Machine-learning estimates, not calculations

Calculations on the Mn-As pair (Mn_Hf–As_O) in monoclinic hafnium dioxide with estimated HSE yield a binding energy (positive if they attract) (As_O(-1) + Mn_Hf(-1) → As_O–Mn_Hf(-2)) of 0.96 eV.